Rough figures, taken from calculations and perturbed at random

At the approximate HSE06 level, a complex of arsenic substituting for nitrogen and cadmium at a gallium site in wurtzite GaN (P63mc) (remark: As_N–Cd_Ga can rearrange into a lower defect) shows a binding energy in the neutral charge state of 1.08 eV.

At the approximate HSE06 level, the N_O-V_O complex in HfZrO4 (Pc) (an ordered alloy) (remark: a level of N_O–v_O may be missing) shows a defect-pair binding energy for N_O(-1) + v_O(-2) → N_O–v_O(-3) of -0.36 eV.